Estimates from a network trained on simulations:

When SbInTe3 (space group P21/m) is calculated with ML-r²SCAN+rVV10 and r²SCAN, the total infrared intensity is 1493 km/mol.
When Pt3Mo2Sn4GaV (space group Ama2) is calculated with ML-DFT (r2SCAN), the reflectivity (550 nm) is 52 %.
When CrTaHf (space group Imma) is calculated with ML-DFT (r2SCAN), the wavelength of the dip in reflectivity is 552 nm.
We ran ML-HSE06, on the structure from r²SCAN+U, of the electrons alone, at long wavelengths on SbNO4 (space group I41md) and found that its RI is 2.0.
We ran ML-r²SCAN+rVV10 on BiY5Te4 (space group C2/m) and found that its light transmittance τv of a 10 nm layer is 65 %.
We ran ML-DFT (r2SCAN) on InAuZn2 (space group P4/mmm) and found that its longitudinal sound velocity is 3.2 km s⁻¹.
When Li6Mg8NiAu (space group P4/mmm) is calculated with ML-DFT (r2SCAN), the energy width ΔE of the hyperbolic window is 0.00 eV.
When CdXeF10Ag2 (space group P21/c) is calculated with ML-r²SCAN+rVV10, the hole density-of-states effective mass is 8 m0.
When SnZr2Tm (space group Cmcm) is calculated with ML-DFT (r2SCAN), the reflectivity (650 nm) is 52 %.
When TiF5 (space group C2/c) is calculated with ML-r²SCAN+rVV10, the Poisson's ratio is 0.24.
When AuGe4Te5 (space group I4/mmm) is calculated with ML-r²SCAN+rVV10, the real part of the dielectric constant at a wavelength of 633 nm is -33.
When Ni6MgLa9Rb3 (space group Cm) is calculated with ML-r²SCAN+rVV10, the lightness in the CIE L*a*b* color space is 77.